Estimates from a network trained on simulations for known or invented materials (not simulated directly)

Formula & Symmetry & Method & Conduction-band effective mass along c [m₀] \\
\hline
Rb5PSe4F2 & Amm2, no. 38 & ML-r2SCAN meta-GGA & 0.89 \\
Li2Na2ThSe4 & C2/m & ML-r2SCAN+rVV10 & 1.03 \\
InAgCl4 & P-42c, no. 112 & ML-r2SCAN+rVV10 & 0.51 \\
BaSc2CoS5 & I4/mcm & ML-r2SCAN meta-GGA & 1.55 \\
SnCuLi2BS5 & C2221, no. 20 & ML-r2SCAN meta-GGA & 0.51 \\
V2UO6 & P-1, no. 2 & ML-r2SCAN+U & 6.7 \\
Ga19SbP46 & Pca21 & ML-r2SCAN+rVV10 & 0.74 \\
Zn3MgBa4Sb4P4 & R3, no. 146 & ML-r2SCAN meta-GGA & 0.77 \\
CuYPbTe2S & I-4m2, no. 119 & ML-r2SCAN+rVV10 & 1.14 \\
Al4BaSe7 & Pmn21, no. 31 & ML-r2SCAN meta-GGA & 0.72 \\
ZrSi3Sn2O12 & P-1 & ML-r2SCAN meta-GGA & 0.55 \\
TlRb3Cl4 & I4/mmm, no. 139 & ML-r2SCAN+rVV10 & 2.58 \\